Estimated by a model fitted to DFT

According to ML-HSE06, P on Al's site next to a vacancy of O in θ-Al2O3 has a complex binding energy for total charge 0 of 1.17 eV.
According to ML-HSE06, Nb on the W sublattice next to a single Se atom replacing S in bulk 2H-WS2 has a complex binding energy with E_F at the valence band's top of -0.06 eV.
According to surrogate HSE06, Mo occupying one Ga site next to the Zr-on-Ga substitution in zinc-blende GaAs [F-43m] (remark: shallow levels aren't counted) has a ε(+1/0) − E_V of 0.88 eV.
According to estimated HSE06, interstitial Fe directly beside a single O interstitial in diamond cubic Si [Fd-3m] has a pair binding energy at total charge +1 of 0.44 eV.
At the ML-predicted HSE06 level, the nearest-neighbour pair of the W_Hf substitutional defect and W on the Hf sublattice in monoclinic HfO2 [P21/c] (remark: shallow levels aren't counted) shows a transition level above valence band (+3/+2) of 2.56 eV.
At the ML-estimated HSE06 level, a complex of hafnium in place of one silicon atom and rhenium on the silicon site in α-quartz SiO2 shows a fixed-charge binding energy (q = -1) of 0.74 eV.
At the ML-estimated HSE06 level, the Mg_Si-V_Si pair in zinc-blende SiGe (an ordered alloy) shows a fixed-charge binding energy (q = +1) of 0.98 eV.
At the surrogate HSE06 level, the Be_Si-N_i complex in 4H-SiC shows a pair binding energy (Be_Si(0) + N_i(+1) → Be_Si–N_i(+1)) of 3.28 eV.